Surrogate-model predictions

ML-HSE gives Hf on Ge's site next to In on Ge's site in α-quartz GeO2 (P3121) an association energy for neutral pair from neutral constituents (isolated defects minus complex) of 0.3 eV.

estimated HSE gives a Sn–H defect pair (Sn_Hf–Hᵢ) in baddeleyite-type HfO₂ an association energy for EF at midgap (isolated defects minus complex) of 0.1 eV.

ML-estimated HSE predicts that a Mg–Na defect pair (Mg_La–Naᵢ) in A-type La₂O₃ (remark: shallow levels aren't counted) has an E(0/1-) - E_VBM of 5.26 eV.

surrogate HSE gives a Pd–N defect pair (Pd_Si–Nᵢ) in Si (remark: shallow levels aren't counted) an E(0/1-) - E_VBM of 0.75 eV.

ML-predicted HSE predicts that a Si–Sn defect pair (Si_Ge–Sn_Ge) in Ge has an association energy for EF at the VBM (isolated defects minus complex) of 0.01 eV.

ML-HSE gives a vacancy–N defect pair (V_Cu–Nᵢ) in cuprite Cu₂O an association energy for V_Cu (q = 0) + Nᵢ (q = +2) -> (V_Cu–Nᵢ) (q = +2) (isolated defects minus complex) of 3.01 eV.

ML-HSE predicts that a Nb–S defect pair (Nb_Y–S_O) in cubic Y₂O₃ (remark: shallow levels aren't counted) has an E(1-/2-) - E_VBM of 5.61 eV.

estimated HSE gives a Cl–Na defect pair (Cl_O–Naᵢ) in monoclinic ZrO₂ an association energy for EF at the CBM (isolated defects minus complex) of 0.38 eV.

ML-estimated HSE gives Si on Sr's site next to W on Ti's site in tetragonal SrTiO3 (I4/mcm) an association energy for Fermi level at the host's own trapped hole's level (isolated defects minus complex) of 0.18 eV.

surrogate HSE gives Si-vacancy-assisted migration of Si-site H in 4H-SiC (doubly negative) a migration barrier of 3.77 eV.

surrogate HSE gives a C–vacancy defect pair (C_O–V_O) in rutile TiO₂ (remark: shallow levels aren't counted) an E(8+/6+) - E_VBM of 1.88 eV.

surrogate HSE gives a Ca–Mn defect pair (Ca_Al–Mnᵢ) in α-Al₂O₃ (R3̄c) (remark: shallow levels aren't counted) an E(3+/2+) - E_VBM of 0.96 eV.

ML-r²SCAN predicts that Beᵢ migration in zinc blende BN (net charge 0) has a migration barrier of 1.34 eV.

surrogate HSE predicts that a Li–H defect pair (Li_Ca–Hᵢ) in fluorite CaF₂ has an association energy for Li_Ca (q = -1) + Hᵢ (q = +1) -> (Li_Ca–Hᵢ) (q = 0) (isolated defects minus complex) of 1.28 eV.

ML-predicted HSE gives a Sb–Fe defect pair (Sb_Sn–Feᵢ) in rutile SnO₂ an association energy for EF at the CBM (isolated defects minus complex) of 0.05 eV.

surrogate HSE predicts that a Cr–Sn defect pair (Cr_Si–Sn_Ge) in zinc blende SiGe (an ordered alloy) has an association energy for neutral pair from neutral constituents (isolated defects minus complex) of 0.19 eV.